# Approximate values from a learned model (not simulated directly)

We ran ML-r2SCAN with HSE06 band edges on a PdSn/c-BN(001) Schottky junction (remark: this method failed a lab check) and found that its electron barrier is 3.27 eV.

When TaPt2 on Si(111) is calculated with ML-r2SCAN with HSE06 band edges (remark: this method failed a lab check), the electron barrier is 0.68 eV.

We ran ML-r2SCAN with HSE06 band edges on Pt3Si on AlGaN2(10-10) (remark: this method failed a lab check) and found that its electron barrier is 1.81 eV.

We ran ML-r2SCAN with HSE06 band edges on a vanadium disilicide/O-terminated diamond(100) Schottky junction (remark: this method failed a lab check) and found that its electron barrier is 3.08 eV.

When a Nb5Te4/6H-SiC(000-1) Schottky junction is calculated with ML-r2SCAN with HSE06 band edges (remark: this method failed a lab check), the electron barrier is 1.36 eV.

We ran ML-r2SCAN with HSE06 band edges on a tantalum disulfide/silicon(110) Schottky junction (remark: this method failed a lab check) and found that its electron barrier is 0.15 eV.

When BeCu on β-Ga2O3(001) is calculated with ML-r2SCAN with HSE06 band edges (remark: this method failed a lab check), the electron barrier is -0.01 eV.

We ran ML-r2SCAN with HSE06 band edges on an YCu5/gallium nitride (10-10) Schottky junction (remark: this method failed a lab check) and found that its electron barrier is 0.92 eV.

We ran ML-r2SCAN with HSE06 band edges on a TaNi/AlGaN2(0001) Schottky junction (remark: this method failed a lab check) and found that its electron barrier is 1.29 eV.

We ran ML-r2SCAN with HSE06 band edges on a Sc5Si3/gallium nitride (0001) Schottky junction (remark: this method failed a lab check) and found that its electron barrier is 0.40 eV.

When a HfNi2Si2/boron arsenide (001) Schottky junction is calculated with ML-r2SCAN with HSE06 band edges (remark: this method failed a lab check), the electron barrier is 1.34 eV.

We ran ML-r2SCAN with HSE06 band edges on a Ru2Si/Ga2AsSb(110) Schottky junction (remark: this method failed a lab check) and found that its electron barrier is 0.04 eV.